Estimates, from a fitted model

ML-estimated Debye temperature [K]
Zr7V3Fe8: 301
Ti0.89Ta0.11: 294
AgRe2SiY: 297
TeSbS: 178
Ca0.95Lu0.05BRh3: 337
TiMnNbN3: 628
BGa2S: 384
B2Be3O18Si6: 789
Mo5P1.37B1.63: 477
AlCu2La: 234
GaSn2Ti5: 371
AlAuBr4: 109
Al8Ir4Tm: 374
Fe0.45Ni0.55: 425
BFePt: 339
Cu4TbZn: 299
EuH13: 290
Cd0.9Hg0.1Ga4Sb4Se: 239
CuS5SrYb2: 267
CaHf2: 214
CaO6Pr2Ti: 461
LaRh3O2: 331
Cr5O8: 726
BaAl2C: 339
OTe2Zr4 (Fd-3m): 245
Cr7Dy4Si6: 399
CsPrHgS3: 177
AgGaZr2: 293
Al5HoRh: 466
BrPdTb: 188
GaGdTl: 201
Co0.89Fe1.11CrGa: 418